ML-r²SCAN predicts that the Tc3Pd–ZrO2 interface (remark: a learned potential made the glass; this method failed a lab check) has an effective gate work function φm,eff of 4.36 eV.

ML-r²SCAN predicts that the CoTi–HfO2 interface (remark: a learned potential made the glass; this method failed a lab check) has an effective gate work function φm,eff of 3.68 eV.

ML-r²SCAN gives the Bi3Sn–ZrO2 interface (remark: a learned potential made the glass; this method failed a lab check) an effective gate work function φm,eff of 4.35 eV.

ML-r²SCAN predicts that Mo3Ir on amorphous Al2O3 (remark: a learned potential made the glass; this method failed a lab check) has an effective gate work function φm,eff of 4.17 eV.

ML-r²SCAN gives the crystalline Zr3Tl–ZrO2 interface (remark: a learned potential made the glass; this method failed a lab check) an effective gate work function φm,eff of 3.60 eV.

ML-r²SCAN gives the crystalline Ir3Hf–HfO2 interface (remark: a learned potential made the glass; this method failed a lab check) an effective gate work function φm,eff of 4.42 eV.

ML-r²SCAN gives the crystalline MoScN2–HfSiO4 interface (remark: a learned potential made the glass; this method failed a lab check) an effective gate work function φm,eff of 3.90 eV.

ML-r²SCAN gives the BaTa–HfO2 interface, interfacial oxygen 4.5 nm⁻² (remark: a learned potential made the glass; this method failed a lab check) an effective gate work function φm,eff of 3.24 eV.

ML-r²SCAN predicts that the crystalline Ti3Hf–Al2O3 interface (remark: a learned potential made the glass; this method failed a lab check) has an effective gate work function φm,eff of 3.59 eV.

ML-r²SCAN gives Mn3Ti on amorphous HfO2 with 7 O/nm² between them (remark: a learned potential made the glass; this method failed a lab check) an effective gate work function φm,eff of 4.23 eV.

ML-r²SCAN gives the Ni3Cd–Al2O3 interface (remark: a learned potential made the glass; this method failed a lab check) an effective gate work function φm,eff of 4.09 eV.

ML-r²SCAN gives the AlSi3–Al2O3 interface (remark: a learned potential made the glass; this method failed a lab check) an effective gate work function φm,eff of 3.80 eV.

ML-r²SCAN gives the Y3Be–ZrO2 interface (remark: a learned potential made the glass; this method failed a lab check) an effective gate work function φm,eff of 3.59 eV.

ML-r²SCAN gives the V3W–Al2O3 interface (remark: a learned potential made the glass; this method failed a lab check) an effective gate work function φm,eff of 3.87 eV.

ML-r²SCAN predicts that the Al3Ca–SiO2 interface (remark: a learned potential made the glass; this method failed a lab check) has an effective gate work function φm,eff of 3.13 eV.

ML-r²SCAN gives the Ag3Co–HfSiO4 interface (remark: a learned potential made the glass; this method failed a lab check) an effective gate work function φm,eff of 4.25 eV.